# Output of a DFT surrogate for known or invented materials (not first-principles results)

When Ca3Ga2Fe2 [Immm] is calculated with ML-DFT (r2SCAN), the volume-specific absorption cross-section σ_abs/V of a small sphere in H₂O (400–700 nm) is 22.5 μm²/μm³.
When Sr5Pr3Mg6Al3Ag2Rh3 [I4mm] is calculated with ML-DFT (r2SCAN), the volume-specific absorption cross-section σ_abs/V of a small sphere in H₂O (400–700 nm) is 26.3 μm²/μm³.
We ran ML-DFT (r2SCAN) on Zn3InSe4 [I-42m] and found that its volume-specific absorption cross-section σ_abs/V of a small sphere in H₂O (400–700 nm) is 3.02 μm²/μm³.
We ran ML-DFT (r2SCAN) on the La-Ir-Sn-Ga compound La2Ir4SnGa3 [P-4m2] and found that its volume-specific absorption cross-section σ_abs/V of a small sphere in H₂O (400–700 nm) is 14.9 μm²/μm³.
We ran ML-r²SCAN+rVV10 on ScP2S6 [R3] and found that its volume-specific absorption cross-section σ_abs/V of a small sphere in H₂O (400–700 nm) is 2.62 μm²/μm³.
We ran ML-DFT (r2SCAN) on La3Zr4Ag3Ge9 (lanthanum zirconium silver germanide) [I4mm] and found that its volume-specific absorption cross-section σ_abs/V of a small sphere in H₂O (400–700 nm) is 13.7 μm²/μm³.
When Hf4Te2OS [R3] is calculated with ML-DFT (r2SCAN), the volume-specific absorption cross-section σ_abs/V of a small sphere in H₂O (400–700 nm) is 13.8 μm²/μm³.
When the La-Au-Pt compound LaAuPt4 [Pm-3m] is calculated with ML-DFT (r2SCAN), the volume-specific absorption cross-section σ_abs/V of a small sphere in H₂O (400–700 nm) is 13.4 μm²/μm³.
We ran ML-DFT (r2SCAN) on the Mg-Pd-Bi compound MgPd12Bi3 [P4/mmm] and found that its volume-specific absorption cross-section σ_abs/V of a small sphere in H₂O (400–700 nm) is 11.9 μm²/μm³.
When Au6ZnSi5 (gold zinc silicide) [Immm] is calculated with ML-DFT (r2SCAN), the volume-specific absorption cross-section σ_abs/V of a small sphere in H₂O (400–700 nm) is 11.0 μm²/μm³.
When TaSe3 (tantalum triselenide) [P2_1/m] is calculated with ML-r²SCAN+rVV10, the volume-specific absorption cross-section σ_abs/V of a small sphere in H₂O (400–700 nm) is 11.7 μm²/μm³.
When Ba2ScRh4As3 [P-4m2] is calculated with ML-DFT (r2SCAN), the volume-specific absorption cross-section σ_abs/V of a small sphere in H₂O (400–700 nm) is 14.7 μm²/μm³.
When ScTiTe3 (scandium titanium telluride) [C2/m] is calculated with ML-r²SCAN+rVV10, the volume-specific absorption cross-section σ_abs/V of a small sphere in H₂O (400–700 nm) is 11.8 μm²/μm³.
We ran ML-DFT (r2SCAN) on the La-Cu-Zn-Al compound La2Cu7Zn2Al [P2/m] and found that its volume-specific absorption cross-section σ_abs/V of a small sphere in H₂O (400–700 nm) is 24.9 μm²/μm³.
When Mg3Al5Zn2Ru3Au2 [I-4] is calculated with ML-DFT (r2SCAN), the volume-specific absorption cross-section σ_abs/V of a small sphere in H₂O (400–700 nm) is 14.8 μm²/μm³.
We ran ML-DFT (r2SCAN) on Pd8F2As [P4/mmm] and found that its volume-specific absorption cross-section σ_abs/V of a small sphere in H₂O (400–700 nm) is 18.6 μm²/μm³.